Surrogate-model predictions

ML-estimated HSE06 run on molybdenite (MoS2) (space group P63/mmc), C_S-Na_Mo complex (remark: shallow levels aren't counted) finished: 0/-1 ionization level above the VBM = 0.52 eV
estimated HSE06 run on fluorite CeO2, one Ba atom in place of a host Ce atom in the first coordination shell of the Na_Ce substitutional defect (remark: shallow levels aren't counted) finished: transition level above valence band (-1/-2) = 1.22 eV
ML-predicted HSE06 run on monoclinic ZrO2, Ga on Zr's site next to interstitial Cu (remark: shallow levels aren't counted) finished: transition level for +2/+1 relative to the VBM = 0.73 eV
ML-HSE06 run on wurtzite ZnO, nearest-neighbour configuration of the Re_Zn substitutional defect and substitutional B on the Zn site (remark: shallow levels aren't counted) finished: +4/+3 level, VBM-referenced = 0.83 eV
surrogate HSE06 run on bixbyite In2O3 (space group Ia-3), Ga_In-V_In complex (remark: shallow levels aren't counted) finished: +1/0 level, VBM-referenced = 0.94 eV
estimated HSE06 run on Cu2O (space group Pn-3m), N_i interstitial beside iron in place of one copper atom (remark: shallow levels aren't counted) finished: transition level above valence band (+1/0) = 0.3 eV
estimated HSE06 run on monoclinic Ga2O3, Nb_Ga-Cr_i complex (remark: shallow levels aren't counted) finished: transition level above valence band (+1/0) = 3.67 eV
estimated HSE06 run on beta-Si3N4 (space group P63/m), one C atom in place of a host N atom immediately neighbouring C on the Si sublattice (remark: shallow levels aren't counted) finished: (+1/0) level measured from the valence band maximum = 1.88 eV
estimated HSE06 run on monoclinic HfO2 (space group P21/c), complex of a single F interstitial and an interstitial N atom at nearest-neighbour separation (remark: shallow levels aren't counted) finished: transition level above valence band (+2/+1) = 1.44 eV
ML-predicted HSE06 run on diamond cubic Si, one Mn atom in an interstitial position and an extra N atom between lattice sites side by side (remark: shallow levels aren't counted) finished: ε(+1/0) above the valence band maximum = 0.6 eV
estimated HSE06 run on α-Ge, Te on Ge's site next to interstitial C (remark: shallow levels aren't counted) finished: transition level above valence band (+1/0) = 0.47 eV
estimated HSE06 run on wurtzite AlN, Mn substituting for Al next to a single N vacancy (remark: shallow levels aren't counted) finished: 0/-1 ionization level above the VBM = 4.34 eV
ML-HSE06 run on wurtzite BeO, As on the O sublattice next to B at a site normally held by Be (remark: shallow levels aren't counted) finished: location of ε(+3/+2) above the valence band edge = 0.73 eV
surrogate HSE06 hybrid DFT run on bixbyite Y2O3, substitutional Mg on the Y site complexed with interstitial vanadium (remark: shallow levels aren't counted) finished: transition level above valence band (0/-1) = 4.93 eV
surrogate HSE06 run on A-type La2O3, Ba on La's site next to Si on La's site (remark: shallow levels aren't counted) finished: transition level above valence band (+1/0) = 0.82 eV
ML-predicted HSE06 run on α-quartz SiO2, C_i-N_i complex (remark: shallow levels aren't counted) finished: thermodynamic charge transition level (0/-1) from the valence band = 5.24 eV
estimated HSE06 run on cubic BAs, Se on As's site next to Si on B's site (remark: shallow levels aren't counted) finished: ε(+2/0) − E_V = 1.01 eV
ML-HSE06 run on cubic BN, Ni_i-Ni_i complex (remark: shallow levels aren't counted) finished: transition level for +1/0 relative to the VBM = 3.01 eV
ML-HSE06 run on rhombohedral LaAlO3, Hf_La-Zr_Al pair (remark: shallow levels aren't counted) finished: transition level for +2/+1 relative to the VBM = 4.68 eV
ML-estimated HSE06 run on bixbyite Sc2O3, Al on Sc's site next to a vacancy of Sc (remark: shallow levels aren't counted) finished: location of ε(+1/0) above the valence band edge = 1.04 eV
ML-predicted HSE06 run on 4H-SiC (space group P63mc), substitutional Cl on the Si site immediately neighbouring an interstitial Cu atom (remark: shallow levels aren't counted) finished: energy of the +3/+2 transition above the valence band top = 0.38 eV
surrogate HSE06 run on hexagonal GaN, Cl_i-N_i pair (remark: shallow levels aren't counted) finished: ε(+1/0) above the valence band maximum = 1.92 eV
ML-estimated HSE06 run on HfZrO4 (space group Pc), 1NN complex of In substituting for Hf with a single P atom replacing Zr, an ordered alloy (remark: shallow levels aren't counted) finished: 0/-2 charge-state transition energy above the VBM = 4.48 eV
ML-predicted HSE06 run on In0.5Ga0.5As, with In and Ga in alternate (001) planes (the real alloy is mostly random), F_As substitutional defect and one F atom in place of a host As atom on neighbouring sites (remark: shallow levels aren't counted) finished: +2/+1 level, VBM-referenced = 0.51 eV
surrogate HSE06 run on InGaZnO4 (space group P2/m), P_O-O_i complex, an ordered alloy (remark: shallow levels aren't counted) finished: transition level above valence band (+3/+1) = 1.78 eV
estimated HSE06 run on rock-salt MgO, rhenium substituting for magnesium next to tin in place of one magnesium atom (remark: shallow levels aren't counted) finished: transition level above valence band (0/-1) = 5.74 eV
ML-estimated HSE06 run on orthorhombic Si2N2O, single Li atom replacing Si paired with the F-on-O substitution at nearest-neighbour distance (remark: shallow levels aren't counted) finished: -1/-2 ionization level above the VBM = 2.23 eV
ML-estimated HSE06 run on zinc-blende CdTe, silver in place of one cadmium atom paired with a cadmium vacancy (remark: shallow levels aren't counted) finished: thermodynamic -1/-2 level above the valence band = 0.92 eV
estimated HSE06 run on zinc-blende SiGe (space group F-43m), N substituting for Ge immediately neighbouring an empty Ge lattice site, an ordered alloy (remark: shallow levels aren't counted) finished: -1/-2 ionization level above the VBM = 0.89 eV
surrogate HSE06 run on rutile SnO2, Ca-on-Sn substitution directly beside Ta on the Sn sublattice (remark: shallow levels aren't counted) finished: transition level above valence band (0/-1) = 0.85 eV
surrogate HSE06 run on sapphire (Al2O3), complex of a C_Al substitution and Sn on the Al site (remark: shallow levels aren't counted) finished: -3/-4 ionization level above the VBM = 6.58 eV
surrogate HSE06 run on anatase TiO2, potassium substituting for titanium next to magnesium replacing a titanium atom (remark: shallow levels aren't counted) finished: transition level for +1/0 relative to the VBM = 1.16 eV